Surrogate-model predictions

We ran ML-estimated r²SCAN+rVV10 on the Ta$_{3}$S$_{2}$(010) [Aem2]/ZrSiSe(001) [P4/nmm] interface and found that its work of separation is 0.3 J/m2.
When P63/mmc NiAs(10-10) on Pnma NiGe(001) is calculated with ML-estimated r²SCAN+rVV10, the work of separation is 1.9 J/m2.
When P42/mnm GeO2(101) on I-42d AgGaSe2(110) is calculated with ML-estimated r²SCAN+rVV10, the work of separation is 0.8 J/m2.
We ran ML-estimated r²SCAN+rVV10 on the GeSe(100) [Pnma]/GeO$_{2}$(100) [P4$_{2}$/mnm] interface and found that its work of separation is 0.4 J/m2.